Surrogate-model predictions

## TiC(100) (Fm-3m) on top of La2BiO2(103) (I4/mmm)
ML-predicted r²SCAN+rVV10 results
W_sep: 1.2 J m⁻²

## YGe(010) (Cmcm) on top of PdAs2(110) (Pa-3)
ML-predicted r²SCAN+rVV10 results
W_sep: 2.2 J m⁻²

## Sr(111)/VSi2(0001)
ML-predicted r²SCAN+rVV10 results
remark: this method has passed no lab check, and failed one on pairs that react
W_sep: 1.5 J m⁻²

## LaCd(111) (Pm-3m) on top of PtSe2(0001) (P-3m1)
ML-predicted r²SCAN+rVV10 results
W_sep: 2.3 J m⁻²

## Pm-3m TiIr3(111) on C2/c SrAl4O7(100)
ML-predicted r²SCAN+rVV10 results
remark: this method failed a lab check: work of separation
W_sep: 1.3 J m⁻²

## R-3m PdCoO2(0001) on C2/c Ta2O5(100)
ML-predicted r²SCAN+rVV10 results
remark: this method failed a lab check: work of separation
W_sep: 2.2 J m⁻²

## GeO2(01-11) (P3_121) on top of RuAl2(111) (Fddd)
ML-predicted r²SCAN+rVV10 results
W_sep: 2.9 J m⁻²

## Pm-3n Nb3Pt(100) on Pm-3n Mo3Ga(110)
ML-predicted r²SCAN+rVV10 results
W_sep: 5.2 J m⁻²

## TiP2S6(100) (Fdd2) on top of CaHCl(001) (P4/nmm)
ML-predicted r²SCAN+rVV10 results
W_sep: 0.2 J m⁻²

## LuRh2(100) (Fd-3m) on top of AlP(110) (F-43m)
ML-predicted r²SCAN+rVV10 results
remark: this method failed a lab check: work of separation
W_sep: 2.4 J m⁻²

## Co2Al9(101) (P2_1/c) on top of Ru(0001) (P6_3/mmc)
ML-predicted r²SCAN+rVV10 results
W_sep: 4.2 J m⁻²

## Ti(0001) (P6_3/mmc) on top of Gd2BiO2(101) (I4/mmm)
ML-predicted r²SCAN+rVV10 results
W_sep: 2.9 J m⁻²

## BaAg5(0001) (P6/mmm) on top of Pb(100) (Fm-3m)
ML-predicted r²SCAN+rVV10 results
W_sep: 1.3 J m⁻²

## Fm-3m TaN(100) on Fm-3m Th(111)
ML-predicted r²SCAN+rVV10 results
W_sep: 2.5 J m⁻²

## Ni(111)/LaScO3(100)
ML-predicted r²SCAN+rVV10 results
remark: this method failed a lab check: a work of adhesion's change between two substrates
W_sep: 1.6 J m⁻²

## Fe4N(111) (Pm-3m) on top of LaH2(111) (Fm-3m)
ML-predicted r²SCAN+rVV10 results
W_sep: 2.2 J m⁻²